Estimates from a network trained on simulations for known or invented materials

At the ML-r2SCAN+U level, HoNd3O6 (R-3) shows a formation energy from the elements of -3.79 eV per atom.

At the ML-r²SCAN level, AgAlO8S2 (R-3) shows a bulk modulus B_0 of 61 GPa.

At the ML-r²SCAN level, Ca2NCl (R-3m) shows a r2SCAN-BTE orientationally averaged lattice thermal conductivity at 300 K in the isotopically pure limit of 6.9 W m⁻¹ K⁻¹.

At the ML-r²SCAN level, Cd2GeP4Sn (Cm) (temperature: 300) shows a r2SCAN-BTE orientationally averaged lattice thermal conductivity at 300 K in the isotopically pure limit of 11.7 W m⁻¹ K⁻¹.

According to ML-r²SCAN, Si(110) contacted by ScPd2Ga has an energy per unit interface area of 0.42 J/m².

At the ML-HSE level, BiBr2Re4S8 (C2/c) shows a predicted energy gap of 1.90 eV.

According to ML-HSE, antisite tellurium on the zinc sublattice (Te_Zn) in ordered Hg0.5Zn0.5Te (P-4m2) (remark: further charges may be stable) has a (+/0) defect level above the top of the valence band of 0.27 eV.

At the ML-r²SCAN level, GeNiO3(110) (C2/c) shows a surface energy per unit area of 1.03 J/m².

According to ML-r2SCAN+rVV10, BaIn2Se4 (I-42m) has a formation energy from the elements of -1.20 eV per atom.

At the ML-r²SCAN level, NiScSi (P4/nmm) (remark: without LO-TO splitting) shows an ω_max(Γ) of 370 cm-1.

According to ML-r2SCAN+rVV10 with HSE06 band edges, P4/nmm PrOI(001) on Fddd RuGa2(010) (remark: 4f levels left out) has a valence band offset of PrOI with respect to RuGa2 of -3.00 eV.

At the ML-r2SCAN+rVV10 level, RbTmS2(10-14)/YCuO2(11-20) (remark: this method failed a lab check) shows a W_sep of 1.04 J/m².

According to ML-r²SCAN, melt-quenched amorphous Y31Al26Ni24Si19 (remark: a learned potential made the glass) has an energy of formation from the elements of -0.56 eV per atom.

At the ML-r2SCAN+rVV10 with HSE06 band edges level, Cl vacancy in AgBi2S3Cl (P21/m) (in the growth that favours it most) (remark: further charges may be stable) shows a defect formation energy at mid-gap of 0.52 eV.

At the ML-r2SCAN+rVV10 level, CrMo2Si7Sn(001) (C2/m) shows a work function of 4.54 eV.

At the ML-HSE06+SOC level, the Ga0.5625In0.4375As/Al0.1875Ga0.8125As0.5625Sb0.4375 heterojunction grown on GaSb(110) (remark: this method failed a lab check) shows a conduction band offset of Al0.1875Ga0.8125As0.5625Sb0.4375 with respect to In0.4375Ga0.5625As of 0.50 eV.

According to ML-r²SCAN, F3GeLi(0001) (R-3) (from the bulk band edges) has a valence band maximum below the vacuum level of 6.24 eV.

According to ML-r²SCAN, Ag3Au5Ca7Zr4 (P4/mmm) has a plasma energy of 2.79 eV.

At the ML-HSE06+SOC level, the Ge0.9375Si0.0625/ZnS0.3125Se0.625Te0.0625 heterojunction grown on GaAs(001) (remark: this method failed a lab check) shows a valence band offset of Si0.0625Ge0.9375 with respect to ZnS0.3125Se0.625Te0.0625 of 1.44 eV.

According to ML-r²SCAN, Cu2IrMgO6 (R3) has a hole effective mass of 2.29 m0.

At the ML-r²SCAN level, Ra2BiSbO6 (R-3) (remark: without LO-TO splitting) shows an ω_max(Γ) of 665 cm-1.

According to ML-r²SCAN, a dilute Si solute in Ti (P6/mmm) has a solution enthalpy referenced to the pure solute element of -1.32 eV.

According to ML-r2SCAN+rVV10, CsCuHfSe3 (P2_1/m) has a bulk modulus B_0 of 36.8 GPa.

According to ML-r2SCAN+U, BaFe2Nb4O14 (P-1) (at T = 300 K) has a lattice thermal conductivity κ_pure of isotopically pure material of 1.73 W m⁻¹ K⁻¹.

At the ML-vdW-DF3-opt2 level, ordered K0.75Rb0.25Se2 (I4/mmm) shows a formation energy from the elements of -0.69 eV per atom.

According to ML-r2SCAN+rVV10, CsMgSb (P4/nmm) has a formation energy from the elements of -0.75 eV per atom.

According to ML-r2SCAN+rVV10, YPt2(100)/CoF2(100) (remark: this method failed a lab check) has a W_sep of 2.03 J/m².

According to ML-r²SCAN, AsCsNa2O4 (P2_1/m) has a static dielectric constant of 7.0.

According to ML-r2SCAN+rVV10 with HSE06 band edges, an interstitial hydrogen atom (H_i) in Ag2CdGeSe2Te2 (C2) (growth conditions giving the lowest defect formation energy) (remark: further charges may be stable) has a defect formation energy at mid-gap of 1.35 eV.

At the ML-r2SCAN+rVV10 level, CsAgSe (Cmcm) shows an electron effective mass m* of 0.43 m0.

At the ML-HSE level, F8Ni3V (C2) shows a predicted energy gap of 3.05 eV.

According to ML-r2SCAN+U, AlF6Rh (R-3) (at T = 300 K) has a lattice thermal conductivity κ_pure of isotopically pure material of 20.8 W m⁻¹ K⁻¹.